Machine-learning estimates, not calculations

ZrSiO4 (space group I41/amd), Be on Si's site next to P on Si's site by ML-predicted HSE06 → binding energy (positive if they attract) (Fermi level at the valence band's top) -0.03 eV